| compound | space group | case | method | E_sol relative to the pure solute element [eV] |
|---|---|---|---|---|
| zirconium | P6₃/mmc, #194 | Sn as a dilute alloying solute | ML-r2SCAN | -1.29 |